Estimates, from a fitted model

Columns: ML-estimated Debye temperature [kelvin]; ML-estimated bulk modulus [GPa]; ML-estimated melting point [K]; ML-estimated volume per atom [Å³]
Sr3Pd intermetallic: 154 21 923 39.2
Yb0.3Ca0.7Pd2Al3 intermetallic: 360 110 1514 17.53
lanthanum nickel phosphide La11Ni4P6: 240 70 1563 25.0
Mg1.3Zn0.7GeO4: 527 120 1814 11.38
TiNb1.2As0.8Mo: 394 190 2079 16.17
ErCoBi intermetallic: 220 90 1498 21.5
NbAg3Se4: 159 23 1089 27.5
Ag1.88Cu0.12GaBS4: 279 80 1132 18.61
Au5Co intermetallic: 179 160 1137 16.03
K2Zn26Fe6Ga5 intermetallic: 304 80 983 15.98
GdHf2Au intermetallic: 203 90 1857 22.6
Co5Si0.31As0.69B2: 450 200 1476 9.77
cesium tin sulfide Cs23Sn9S12: 115 13 868 41.8
Nb5Ge2P: 405 200 2322 16.22
Re4SiNi: 360 330 2227 13.53
Zr5Zn3 intermetallic: 310 100 1468 19.85
KSi18Se14O40: 340 30 888 16.61
SrBi2Fe0.04Rh0.96: 168 59 1215 27.1
In0.9Bi0.1 intermetallic (space group I4/mmm, #139): 110 40 406 26.8
Mg2In intermetallic (space group Fm-3m, #225): 230 42 741 22.9
niobium tin oxide NbSnO2: 335 120 1548 15.16
HfAuGe: 276 150 1765 17.73
CeV2 intermetallic: 184 74 1264 19.51
Ba4ScSb2: 158 28 1389 39.3